Mg$_{3}$Ti$_{4}$Zn$_{9}$Ni$_{4}$Pd$_{12}$ (space group P2$_{1}$, no. 4) / ML-DFT (r2SCAN) / sound velocity v$_{T}$ (shear mode) 2.40 km s⁻¹
DyY$_{7}$B$_{3}$WO$_{2}$ (space group Cmm2, no. 35) / ML-DFT (r2SCAN) / ħω_p (intraband, unscreened) 1.72 eV
GeSc$_{4}$S$_{7}$ (space group P$\bar{3}$m1, no. 164) / ML-hybrid DFT (HSE06) / normal-incidence reflectance below the band gap 0.222
SiLa$_{2}$CaFe (space group P4/mmm, no. 123) / ML-DFT (r2SCAN) / net magnetic moment μ 0.001 Bohr magnetons per atom
BaMgTi2O6 (space group P42mc) / ML-r2SCAN+U and HSE06 / highest thickness coupling coefficient k_t² 30.10 %
La$_{3}$MnGa$_{5}$ (space group P$\bar{3}$m1, no. 164) / ML-DFT (r2SCAN) / Curie–Weiss temperature 54 K
CaY3Ti4O12 (space group P-31m) / ML-DFT (r2SCAN) / ρ 4.91 g/cm^3
V8C2O (space group C2/m) / ML-DFT (r2SCAN) / hyperbolic bandwidth 0.000 eV